ML estimates for known or invented materials:

At the ML-r2SCAN level, monoclinic CsZnAs<sub>2</sub> [#12] shows a phonon free energy at 50 K of 21 meV/atom.